Machine-learning estimates, not calculations

{"formula": "Pm-3m KMgF3(110) on F-43m ZnS(110)", "xc": "ML-r2SCAN+rVV10", "W_sep [J m-2]": 0.8}
{"formula": "orthorhombic LaOS(110)/MoSi2-type OsAl2(101)", "xc": "ML-r2SCAN+rVV10", "W_sep [J m-2]": 2.1}
{"formula": "orthorhombic Pd3Te2(021)/cubic Ge(111)", "xc": "ML-r2SCAN+rVV10", "remark": "this method failed a lab check: work of separation", "W_sep [J m-2]": 1.9}
{"formula": "P4/mbm YB4(100) on Pm-3m BaSnO3(100)", "xc": "ML-r2SCAN+rVV10", "remark": "this method failed a lab check: work of separation", "W_sep [J m-2]": 3.3}
{"formula": "cubic V3Sn(100)/rhombohedral LiPb(10-11)", "xc": "ML-r2SCAN+rVV10", "W_sep [J m-2]": 2.1}
{"formula": "I4/mmm TiAl3(001) on Pa-3 RuS2(100)", "xc": "ML-r2SCAN+rVV10", "remark": "this method failed a lab check: work of separation", "W_sep [J m-2]": 3.1}
{"formula": "hexagonal WC(10-10)/hexagonal TaSi2(10-10)", "xc": "ML-r2SCAN+rVV10", "W_sep [J m-2]": 3.8}
{"formula": "Ccce AuSn4(001) on P4/mmm MnAl(001)", "xc": "ML-r2SCAN+rVV10", "W_sep [J m-2]": 2.3}